interface of In₀.₁₈₇₅Ga₀.₈₁₂₅As₀.₅Sb₀.₅ with CdS₀.₆₈₇₅Se₀.₃₁₂₅ (substrate: In₀.₈₇₅Al₀.₁₂₅As(001)) by ML-HSE06+SOC (remark: this method failed a lab check) => valence band offset Ev(In₀.₁₈₇₅Ga₀.₈₁₂₅As₀.₅Sb₀.₅) − Ev(CdS₀.₆₈₇₅Se₀.₃₁₂₅) 1.48 eV
interface of In₀.₅Ga₀.₅Sb with Zn₀.₄₃₇₅Mg₀.₅₆₂₅Te (substrate: In₀.₂₅Al₀.₇₅Sb(001)) by ML-HSE06+SOC (remark: this method failed a lab check) => valence band offset Ev(In₀.₅Ga₀.₅Sb) − Ev(Zn₀.₄₃₇₅Mg₀.₅₆₂₅Te) 1.18 eV
In0.5Ga0.5As0.125Sb0.875/GaP0.25Sb0.75 on GaAs(001) by ML-HSE06+SOC (remark: this method failed a lab check) => valence band offset Ev(In₀.₅Ga₀.₅As₀.₁₂₅Sb₀.₈₇₅) − Ev(GaP₀.₂₅Sb₀.₇₅) 0.38 eV
interface of In₀.₃₁₂₅Al₀.₆₈₇₅As with InP (substrate: In₀.₂₅Ga₀.₇₅As(001)) by ML-HSE06+SOC (remark: this method failed a lab check) => valence band offset Ev(In₀.₃₁₂₅Al₀.₆₈₇₅As) − Ev(InP) 0.06 eV
Al0.5625Ga0.4375Sb/In0.1875Al0.8125As on InP(001) by ML-HSE06+SOC (remark: this method failed a lab check) => valence band offset Ev(Al₀.₅₆₂₅Ga₀.₄₃₇₅Sb) − Ev(In₀.₁₈₇₅Al₀.₈₁₂₅As) 1.00 eV
interface of Al₀.₆₂₅Ga₀.₃₇₅As with AlAs₀.₆₈₇₅P₀.₃₁₂₅ (substrate: Al₀.₉₃₇₅Ga₀.₀₆₂₅As(001)) by ML-HSE06+SOC (remark: this method failed a lab check) => valence band offset Ev(Al₀.₆₂₅Ga₀.₃₇₅As) − Ev(AlAs₀.₆₈₇₅P₀.₃₁₂₅) 0.32 eV
interface of In₀.₂₅Ga₀.₇₅Sb with GaP (substrate: In₀.₈₁₂₅Al₀.₁₈₇₅As(001)) by ML-HSE06+SOC (remark: this method failed a lab check) => valence band offset Ev(In₀.₂₅Ga₀.₇₅Sb) − Ev(GaP) 0.71 eV
interface of Al₀.₂₅Ga₀.₇₅As with In₀.₃₁₂₅Ga₀.₆₈₇₅As (substrate: Si₀.₃₁₂₅Ge₀.₆₈₇₅(001)) by ML-HSE06+SOC (remark: this method failed a lab check) => valence band offset Ev(Al₀.₂₅Ga₀.₇₅As) − Ev(In₀.₃₁₂₅Ga₀.₆₈₇₅As) -0.28 eV
interface of GaAs₀.₂₅P₀.₇₅ with AlP₀.₉₃₇₅Sb₀.₀₆₂₅ (substrate: In₀.₂₅Al₀.₇₅As(001)) by ML-HSE06+SOC (remark: this method failed a lab check) => valence band offset Ev(GaAs₀.₂₅P₀.₇₅) − Ev(AlP₀.₉₃₇₅Sb₀.₀₆₂₅) 0.44 eV
interface of In₀.₅Al₀.₁₂₅Ga₀.₃₇₅As with Zn₀.₃₇₅Mg₀.₆₂₅Se (substrate: In₀.₀₈₂Ga₀.₉₁₈As(001)) by ML-HSE06+SOC (remark: this method failed a lab check) => valence band offset Ev(In₀.₅Al₀.₁₂₅Ga₀.₃₇₅As) − Ev(Zn₀.₃₇₅Mg₀.₆₂₅Se) 1.51 eV
Si0.53125Ge0.34375Sn0.125/AlAs0.6875P0.3125 on GaAs(110) by ML-HSE06+SOC (remark: this method failed a lab check) => valence band offset Ev(Si₀.₅₃₁₂₅Ge₀.₃₄₃₇₅Sn₀.₁₂₅) − Ev(AlAs₀.₆₈₇₅P₀.₃₁₂₅) 1.06 eV
interface of Zn₀.₃₁₂₅Mg₀.₆₈₇₅Se with GaP (substrate: InP(001)) by ML-HSE06+SOC (remark: this method failed a lab check) => valence band offset Ev(Zn₀.₃₁₂₅Mg₀.₆₈₇₅Se) − Ev(GaP) -1.32 eV
interface of In₀.₈₁₂₅Ga₀.₁₈₇₅As with In₀.₃₇₅Al₀.₆₂₅As₀.₅₆₂₅P₀.₄₃₇₅ (substrate: AlP(001)) by ML-HSE06+SOC (remark: this method failed a lab check) => valence band offset Ev(In₀.₈₁₂₅Ga₀.₁₈₇₅As) − Ev(In₀.₃₇₅Al₀.₆₂₅As₀.₅₆₂₅P₀.₄₃₇₅) 0.75 eV
interface of Al₀.₁₂₅Ga₀.₈₇₅As with In₀.₅Al₀.₃₁₂₅Ga₀.₁₈₇₅As₀.₈₁₂₅P₀.₁₈₇₅ (substrate: GaAs(001)) by ML-HSE06+SOC (remark: this method failed a lab check) => valence band offset Ev(Al₀.₁₂₅Ga₀.₈₇₅As) − Ev(In₀.₅Al₀.₃₁₂₅Ga₀.₁₈₇₅As₀.₈₁₂₅P₀.₁₈₇₅) 0.03 eV
interface of Hg₀.₆₂₅Zn₀.₃₇₅S₀.₈₁₂₅Te₀.₁₈₇₅ with Zn₀.₈₁₂₅Cd₀.₁₈₇₅Se (substrate: GaAs(001)) by ML-HSE06+SOC (remark: this method failed a lab check) => valence band offset Ev(Hg₀.₆₂₅Zn₀.₃₇₅S₀.₈₁₂₅Te₀.₁₈₇₅) − Ev(Zn₀.₈₁₂₅Cd₀.₁₈₇₅Se) 0.26 eV
interface of In₀.₆₈₇₅Al₀.₃₁₂₅As with InAs (substrate: InAs(110)) by ML-HSE06+SOC (remark: this method failed a lab check) => valence band offset Ev(In₀.₆₈₇₅Al₀.₃₁₂₅As) − Ev(InAs) -0.08 eV